A fitted model's guesses for known or invented materials:

| compound | functional | remark | formation energy per atom (E_form) [eV per atom] |
|---|---|---|---|
| amorphous Zr57Ga33Ti10 oxide | ML-r²SCAN+rVV10 | a learned potential made the glass | -3.2 |
| amorphous Si52La48 oxide | ML-r²SCAN+rVV10 | a learned potential made the glass | -3.4 |
| amorphous Mg46Ti29Bi25 oxide | ML-r²SCAN+rVV10 | a learned potential made the glass | -2.7 |
| a-Nb0.74Zr0.26O1.843N0.351 | ML-r²SCAN+rVV10 | a learned potential made the glass | -2.8 |
| amorphous 79ZrO2–21GeO2 (mol%) | ML-r²SCAN+rVV10 | a learned potential made the glass | -3.3 |
| a-Ge55H31N14 (ρ = 1.855 g/cm³) | ML-r²SCAN+rVV10 | a learned potential made the glass | 0.1 |
| a-Hf0.69Ga0.31O1.274N0.381 | ML-r²SCAN+rVV10 | a learned potential made the glass | -2.8 |
| amorphous Zr62Ta38 oxide | ML-r²SCAN+rVV10 | a learned potential made the glass | -3.4 |
| amorphous 60.1MgO–28.7In2O3–11.2Ga2O3 (mol%) | ML-r²SCAN+rVV10 | a learned potential made the glass | -2.2 |
| amorphous Al76Hf17Si7 oxynitride with 19% N | ML-r²SCAN+rVV10 | a learned potential made the glass | -2.9 |
| amorphous 69.7ZrO2–9.7Ta2O5–16SiO2–4.6Y2O3 (mol%) | ML-r²SCAN+rVV10 | a learned potential made the glass | -3.5 |
| amorphous Ge23As42S35 | ML-r²SCAN+rVV10 | a learned potential made the glass | -0.1 |